compound & symmetry & functional & result \\
\hline
SSbSi2Te2 & I4/mmm & ML-r2SCAN+rVV10 & predicted band gap with SOC 0.0 eV \\
Ba4IrTi3 & Cm & ML-r2SCAN meta-GGA & net magnetization 0.00 μB per atom \\
Ba4GeRh3 & Pmm2 & ML-r2SCAN meta-GGA & Pugh's ductility index (B/G) 3.0 \\
Bi2ZnZr4 & I4/mcm & ML-r2SCAN meta-GGA & cohesive energy E_c 4.5 eV atom⁻¹ \\
LaAl5 & Immm & ML-r2SCAN meta-GGA & ω_p,max 5.8 eV \\
ZrPd5Zn4 & P4/mmm & ML-r2SCAN meta-GGA & smallest principal Drude plasma energy ħω_p 4.9 eV \\
Co3MgO7Y & Cmm2 & ML-r2SCAN meta-GGA & predicted volume deformation potential of the minimum direct band gap 0.8 eV \\
AgAsO6Pt & P-31c & ML-r2SCAN meta-GGA & first-moment Debye temperature 724 K \\